Estimates, from a fitted model

ML-estimated enthalpy of formation ΔH_f [eV per atom]:
Ni2.3Cr20.7C6 (space group Fm-3m) -0.09
Li6TiV2O10 -2.60
CSe2 0.55
NiRh7 0.01
GdIn2 -0.58
K2TcBr6 -1.28
Li2HoVO2F6 -3.30
EuBr3 -2.03
ZnGe 0.01
Li3LaN2 -0.84
Sn(PbS2)2 -0.49
Mg2Cr (space group P21/c) 0.07
NaDyF4 -4.00
ZrBr4 -1.58
La4Co2Te2O13 -2.59
Re2Ni -0.06
TbFe3Se3Br24 -0.62
tetragonal SmO2 (space group No. 136) -3.24
Ta0.82Ti0.18N -1.34
CuRu2 0.11
H3InN2 -0.12
Bi6GeSe10 -0.31
Pb0.75Cd0.25F2 -2.35
CaCr2S4 -1.31